Predictions of a model fitted to DFT for real and hypothetical materials (not first-principles results):

orthorhombic C2F3O6Sr2Y (space group Pbcn) / ML-DFT-r2SCAN / total (electronic + ionic) dielectric constant 8.2
TiRu4In5 (space group P4/nmm), (001) surface / ML-RPBE / E_ads of CO (RPBE) -0.14 eV
rhombohedral GeSc2SeTe3Tl (space group R3m) / ML-DFT-r2SCAN / K_0 32.0 GPa
monoclinic Ag2In2SSe3 (space group C2), substitutional As impurity at the Se site (AsSe), under the most favorable growth conditions for the defect / ML-r2SCAN+rVV10 with HSE06 band edges (remark: further charges may be stable) / ΔH_f (E_F = E_VBM + E_g/2) 1.15 eV
VSb(MoO3)4 (space group P21/c) / ML-DFT-r2SCAN / modulus of rigidity 89 GPa
monoclinic ordered GeTe0.5S0.5 (space group Pm), substitutional N impurity at the Te site (NTe) / ML-DFT-HSE06 (remark: further charges may be stable) / trap level E_t − E_v (−/0) 0.00 eV
Si0.53125Ge0.40625Sn0.0625/Si heterojunction on Si0.75Ge0.25(110) / ML-HSE06 with spin–orbit coupling (remark: this method failed a lab check) / valence-band offset (first layer minus the second layer) 0.55 eV
orthorhombic sodium palladium selenide (Na2PdSe2) (space group Immm), T/K = 300 / ML-DFT-r2SCAN / monoisotopic lattice thermal conductivity 3.09 W/m·K
Ga0.8125In0.1875As/In0.0625Al0.0625Ga0.875As heterojunction on GaAs(001) / ML-HSE06 with spin–orbit coupling (remark: this method failed a lab check) / conduction-band offset (second layer minus the first layer) 0.16 eV
KAgCdSe2 (space group Cmme) / ML-DFT-HSE06 / clamped-ion dielectric permittivity ε(∞) 5.21
melt-quenched amorphous As19Ge14Se50Si17 / an ML model of a learned potential / density 3.81 g/cm3
orthorhombic cesium rubidium platinum telluride (Cs2RbPtTe2) (space group Pnnm) / ML-r2SCAN+rVV10 / CBM effective mass 4.9 m₀
melt-quenched amorphous Si0.88B0.12OxNy (N/(N+O) = 0.21) / ML-DFT-r2SCAN (remark: a learned potential made the glass) / static dielectric constant ε_0 4.45
monoclinic C8H7KO2Se (space group P2_1/c) / ML-r2SCAN0 (remark: without LO-TO splitting) / ω_max(Γ) 3389 1/cm
monoclinic Ba2GaNSb (space group P2_1/m), (100) surface / ML-RPBE / C adsorption energy (RPBE) 3.71 eV
In0.5625Al0.1875Ga0.25As/In0.5Ga0.5As0.6875P0.3125 on GaAs(110) / ML-HSE06 with spin–orbit coupling (remark: this method failed a lab check) / valence-band offset (first layer minus the second layer) 0.10 eV
tetragonal Al9Co3Cu24Ni8Ti15 (space group P4mm) / ML-DFT-r2SCAN / formation energy per atom -0.33 eV per atom
tetragonal barium calcium tungsten oxide (Ba2CaWO6) (space group I4/m), substitutional F impurity at the O site (FO) / ML-r2SCAN with HSE06 band edges (remark: further charges may be stable) / trap level E_t − E_v (0/+) 3.79 eV
face-centered cubic Ru, dilute-limit Si incorporation / ML-DFT-r2SCAN / dissolution energy from the elemental solute -0.69 eV
tetragonal Be2Sb8Sn3Zn2Zr (space group I-4), interstitial Ni atom (Ni(i)) / an ML model of the study of a defect (r2SCAN+rVV10, against HSE06's band edges) (remark: further charges may be stable) / defect formation energy for a midgap Fermi level, minimized over the allowed atomic chemical potentials 1.64 eV
amorphous Ge45Si16S17Se22 / ML-r2SCAN+rVV10 (remark: a learned potential made the glass) / density 3.99 g/cm3
trigonal B3Ga3Sc2Te12 (space group P-31c), (21-31) surface / ML-r2SCAN+rVV10 / E_surf 0.38 J/m^2
triclinic sodium barium magnesium iodide (Na2BaMgI6) (space group P-1), (010) surface / ML-DFT-r2SCAN / ionization energy 6.44 eV
MgWN2 (space group P63/mmc) / ML-DFT-r2SCAN (remark: without LO-TO splitting) / ω_max(Γ) 797 1/cm